Estimated by a model fitted to DFT

Formula  Method  Remark  W_sep [J m-2]
Al(001) on Ni2B(112) (CuAl2 structure)  estimated r2SCAN+rVV10  this method has passed no lab check, and failed one on pairs that react  3.84
zinc-blende BeTe(110) covered by hexagonal CdS(11-20)  estimated r2SCAN+rVV10  -  0.39
TiAl(101)–rock salt-type ZrC(001) interface  estimated r2SCAN+rVV10  this method has passed no lab check, and failed one on pairs that react  2.51
Pb(001)–MoN-terminated δ-MoN-type MoN(11−20) interface  estimated r2SCAN+rVV10  this method has passed no lab check, and failed one on pairs that react  1.42
monoclinic ZrTe3(001) covered by tetragonal CuAl2(101)  estimated r2SCAN+rVV10  -  0.86
tetragonal Ba2PbO4(001) covered by tetragonal Nb4N5(001)  estimated r2SCAN+rVV10  this method failed a lab check: work of separation  2.29
cubic IrP3(100) covered by cubic ScSe(100)  estimated r2SCAN+rVV10  this method failed a lab check: work of separation  2.33
cubic LaCd(110) covered by TaN(10-11) [P-62m]  estimated r2SCAN+rVV10  -  2.77
orthorhombic La2TiO5(001) covered by cubic HfW2(110)  estimated r2SCAN+rVV10  this method failed a lab check: work of separation  2.31
orthorhombic CaZrO3(100) covered by orthorhombic BaTiO3(010)  estimated r2SCAN+rVV10  -  2.73
cubic MgSe2(100) covered by cubic CdF2(111)  estimated r2SCAN+rVV10  -  0.76
cubic CoSi2(110) covered by cubic LaRu2(100)  estimated r2SCAN+rVV10  -  3.71
rhombohedral Ni3S2(21-31) covered by hexagonal VB2(10-12)  estimated r2SCAN+rVV10  -  2.45
antifluorite Rh2P(111) covered by monoclinic Ta2Se3(10-1)  estimated r2SCAN+rVV10  -  1.07
R-3m Ba3V2O8(0001) on Pnnm FeP2(001)  estimated r2SCAN+rVV10  -  0.97
orthorhombic MoO3(100) covered by tetragonal Y2BiO2(103)  estimated r2SCAN+rVV10  this method failed a lab check: work of separation  1.32
antiperovskite Ti3AlN(110) covered by fluorite-type PrH2(110)  estimated r2SCAN+rVV10  -  2.56
C15 LuIr2(100) covered by rhombohedral SrSn2As2(0001)  estimated r2SCAN+rVV10  -  1.98
orthorhombic Ru5Si3(100) covered by bcc Li(110)  estimated r2SCAN+rVV10  -  2.76
cubic ZrRh3(111) covered by rock-salt LaBi(100)  estimated r2SCAN+rVV10  -  2.47
I-43d Cu15Si4(110) on Fm-3m KI(110)  estimated r2SCAN+rVV10  this method failed a lab check: work of separation  0.62
Pm-3n W(110) on P21/c MoO2(10-1)  estimated r2SCAN+rVV10  -  3.04
trigonal SrMg2As2(0001) covered by bcc W(100)  estimated r2SCAN+rVV10  this method failed a lab check: work of separation  2.42
cubic TaN(100) covered by monoclinic TaAs2(10-1)  estimated r2SCAN+rVV10  -  1.73
tetragonal Li2CN2(100) covered by fcc Co(110)  estimated r2SCAN+rVV10  this method failed a lab check: work of separation  1.04
Ru(0001)–lithiophosphate-type Li3PO4(110) interface  estimated r2SCAN+rVV10  this method failed a lab check: a work of adhesion's change between two substrates  0.8
cubic LaPt2(110) covered by monoclinic Hf2Te(001)  estimated r2SCAN+rVV10  -  1.91
perovskite YScO3(100) covered by bcc Cs(110)  estimated r2SCAN+rVV10  this method failed a lab check: work of separation  0.51
hexagonal YB2(11-20) covered by L12 VRh3(100)  estimated r2SCAN+rVV10  -  4.15
rock-salt TbAs(100) covered by monoclinic MoO2(010)  estimated r2SCAN+rVV10  -  1.23
tetragonal NbP(103) covered by bcc Ta(110)  estimated r2SCAN+rVV10  -  4.46
Ce(001)–TiO2(001) (brookite type) interface  estimated r2SCAN+rVV10  this method failed a lab check: a work of adhesion's change between two substrates  2.38